Calculated results with some random noise added

{"formula": "monoclinic HfO2", "sg": "P2_1/c", "case": "lanthanum substituting for hafnium next to scandium substituting for hafnium", "xc": "approximate HSE06", "remark": "the host may rearrange around La_Hf–Sc_Hf(+1); a lower state of La_Hf–Sc_Hf(+1) may be missing; the host may rearrange around La_Hf–Sc_Hf(0)", "transition level above valence band (+1/0) [eV]": 0.85}
{"formula": "4H-SiC", "sg": "P6_3mc", "case": "magnesium substituting for silicon next to magnesium substituting for silicon", "xc": "approximate HSE06", "remark": "Mg_Si–Mg_Si can rearrange into a lower defect", "transition level above valence band (0/-1) [eV]": 0.6}